ML-r2SCAN+rVV10 predicts that the SrTa4O11(11-20)/Si2CN4(100) interface (remark: this method failed a lab check) has an interfacial work of separation of 1.58 J/m².
ML-r2SCAN+rVV10 predicts that P63/mmc Mg(10-10) on C2/m TiO(001) (remark: this method failed a lab check) has an interfacial work of separation of 1.58 J/m².
ML-r2SCAN+rVV10 predicts that the Cu(100)/AlBAs2(100) [P-4m2] [zincblende (110)] interface (remark: this method failed a lab check) has an interfacial work of separation of 2.02 J/m².
ML-r2SCAN+rVV10 gives the Cu2HgSiTe4(001)/Cu(111) interface, lattice match 2 (remark: this method failed a lab check) an interfacial work of separation of 1.42 J/m².
ML-r2SCAN+rVV10 gives the ZrC(100)/AlInP2(112) [zincblende (110)] interface (remark: this method failed a lab check) an interfacial work of separation of 1.17 J/m².
ML-r2SCAN+rVV10 gives the VIr3(110)/hexagonal BN(0001) interface (remark: this method failed a lab check) an interfacial work of separation of 0.80 J/m².
ML-r2SCAN+rVV10 predicts that the MgPd(111)/LuNbO4(110) interface (remark: this method failed a lab check) has an interfacial work of separation of 1.27 J/m².
ML-r2SCAN+rVV10 predicts that the RbHgF3(100)/ZnGa2Se4(100) interface (remark: this method failed a lab check) has an interfacial work of separation of 0.64 J/m².
ML-r2SCAN+rVV10 gives I41/amd Sn(100) on F-43m ZnTe(100) (remark: this method failed a lab check) an interfacial work of separation of 0.54 J/m².
ML-r2SCAN+rVV10 gives Fm-3m NaF(100) on I-4 Ni3P(110) (remark: this method failed a lab check) an interfacial work of separation of 0.53 J/m².
ML-r2SCAN+rVV10 gives the ZnO(11-20)/RbF(100) interface (remark: this method failed a lab check) an interfacial work of separation of 0.81 J/m².
ML-r2SCAN+rVV10 predicts that the Cu3Au(110)/Sc2Te3(001) interface (remark: this method failed a lab check) has an interfacial work of separation of 1.39 J/m².
ML-r2SCAN+rVV10 predicts that the YCu5(10-10)/Co2FeAl(111) interface (remark: this method failed a lab check) has an interfacial work of separation of 3.84 J/m².
ML-r2SCAN+rVV10 predicts that the MoO3(100)/NiSi2(110) interface (remark: this method failed a lab check) has an interfacial work of separation of 0.91 J/m².
ML-r2SCAN+rVV10 predicts that the MnSb(10-10)/ScN(100) interface (remark: this method failed a lab check) has an interfacial work of separation of 0.55 J/m².
ML-r2SCAN+rVV10 predicts that I4/mmm In(101) on Fm-3m Cu(100), fit 2 (remark: this method failed a lab check) has an interfacial work of separation of 2.20 J/m².